Compound & Space group & Functional & VBM depth below vacuum [eV] \\
\hline
Na2SnTe3(001) surface & No. 64 & ML-DFT-r2SCAN & 5.5 \\